However they are worded, all statements below give machine-learned estimates of the named method's results, not calculations or measurements. Some random noise has been added.

Going by estimated r²SCAN, the energy of segregation (dopant at the optimal interface site minus dopant in the semiconductor) for the Bi_Si substitutional defect at the boundary between Si(001) and a film of WB (remark: an idealized interface) should be about -0.9 eV.
Note on one Nb atom in an interstitial position at the Si(001) face beneath a layer of Cr3Ga (remark: an idealized interface): segregation energy per atom (most stable interface position minus a position inside the semiconductor) with estimated r²SCAN is -2.7 eV.
The estimated r²SCAN functional places the bulk-to-interface transfer energy (dopant energy at the best interface site minus that in the semiconductor) for the O_i defect at the junction of TiGe2 and SiGe(001) (remark: an idealized interface) at -2.2 eV.
The table lists the estimated r²SCAN interface segregation energy (referenced to the dopant inside the semiconductor, negative if the best interface site attracts it) for one O atom in an interstitial position at the boundary between SiGe(001) and a film of Ir2Si (remark: an idealized interface) as -1.1 eV.
Result for Au at an interstitial site at the boundary between Si(111) and a film of V3Pt (remark: an idealized interface), estimated r²SCAN level, dopant segregation energy (best interface site relative to the semiconductor interior, negative if the interface is preferred): -1.8 eV.
Based on estimated r²SCAN, the minimum segregation energy (interface minus semiconductor interior, at the most favourable site) for a single Mg atom replacing Si located at the SiGe3(001)/a-Ta0.8Zr0.2O2.4 boundary (remark: an idealized interface; a learned potential made the glass) is estimated at -1.7 eV.
Note on Ag at an interstitial site where a-Ti0.8B0.2O1.63N0.18 meets SiGe(001) (remark: an idealized interface; a learned potential made the glass): interfacial segregation energy (energy at the preferred interface site, taking the semiconductor interior as zero) with estimated r²SCAN is -2.03 eV.
What does estimated r²SCAN give for the segregation energy (minimum dopant energy over interface sites minus its energy within the semiconductor) of an interface between a-Sc0.9Si0.1O1.55 and Ge(001) containing a single N atom replacing Ge (remark: an idealized interface; a learned potential made the glass)? -1.36 eV.
For the dopant segregation energy (best interface site relative to the semiconductor interior, negative if the interface is preferred) of a single Zn atom replacing Ge at the interface of Ge(001) with an overlayer of Lu5Si3 (remark: an idealized interface), estimated r²SCAN yields about -0.81 eV.
Checked the estimated r²SCAN bulk-to-interface transfer energy (dopant energy at the best interface site minus that in the semiconductor) for Al at an interstitial site at the interface of Si(110) with an overlayer of SrGe (relaxed from COD 2311053) (remark: an idealized interface) and got about -2.84 eV.
For reference, the estimated r²SCAN segregation energy (minimum dopant energy over interface sites minus its energy within the semiconductor) for Te on a host lattice site located at the Si3Ge(001)/a-Al2O3 boundary (remark: an idealized interface; a learned potential made the glass) is -1.6 eV.
With the estimated r²SCAN functional, the interface segregation energy (lowest-energy interface site minus semiconductor bulk site) for the Cu/SiGe(110) heterointerface hosting a single Al interstitial (remark: an idealized interface) works out to -2.6 eV.
